crystal; space group; method; mean electron mass [electron masses]
ordered CdSiSb0.5As1.5; #5; ML-HSE06+SOC; 0.091
Al2Ag2Sb2W2O15; #1; ML-r²SCAN; 1.30
K2Ca3Cl8; C2/m; ML-r2SCAN+rVV10; 0.54
C13H20O7; #4; ML-r²SCAN; 10.5
CdNa4Cl6; #167; ML-r2SCAN+rVV10; 0.50
C10H6S6; C2/c; ML-r2SCAN+rVV10; 3.3
MnZrTeBr2; #2; ML-r2SCAN+rVV10; 1.98
Li3Rb2CsCl12; #15; ML-r2SCAN+rVV10; 5.8
Si4H4S6; #43; ML-r2SCAN+rVV10; 1.15
BiRbAs3HSeO13; #82; ML-r²SCAN; 1.09
AlIn3LiGeSb3; #82; ML-r²SCAN; 0.062
SnSrK2Br6; #146; ML-r2SCAN+rVV10; 1.28
CrTmTeO6; #163; ML-r2SCAN+U; 0.95
NaSeCN; Pbcm; ML-r²SCAN; 0.99
AgTiCa2SbO8; #14; ML-r²SCAN; 2.33
SnMg4Se4S; #82; ML-r2SCAN+rVV10; 0.61
Ca6MnN5; P63/mcm; ML-r²SCAN; 3.7
PdSn2F8; #12; ML-r2SCAN+rVV10; 1.90
Mg4Sr6Te15Se50; #12; ML-r²SCAN; 0.69
C2H8MnN10; #4; ML-r2SCAN+rVV10; 8.3
AuK6Br5; #12; ML-r2SCAN+rVV10; 1.35
BaSn2F11; Cmmm; ML-r²SCAN; 10.2
BaSi2GeAs3; #1; ML-r2SCAN+rVV10; 0.42
ZnCsBr3; #12; ML-r2SCAN+rVV10; 0.38
Rb2ZnI4; C2/c; ML-r²SCAN; 0.43
CaNiC2O6; #148; ML-r2SCAN+U; 6.9
ZnSrOS; #29; ML-r²SCAN; 0.31
ordered Ba0.5Ca0.5PO4; #148; ML-r2SCAN+U; 6.2
MnRa2NaH6; #225; ML-r²SCAN; 1.16
ordered Rb1.5K0.5O; #12; ML-r²SCAN; 0.41
Fe4Mn2O9; #119; ML-r2SCAN+U; 2.66
In3Ag10B2As5S20; P21; ML-r2SCAN+rVV10; 0.71